ML-r2SCAN+rVV10 predicts that Al2O3–HfO2–TiO2 glass (34.2 mol% Al2O3, 59.1 mol% HfO2, 6.7 mol% TiO2) (remark: a learned potential made the glass) has a density of 6.47 g/cm³.